ML-DFT-r2SCAN gives the AuMnTiP(105) surface (space group Immm) a WF of 4.32 eV.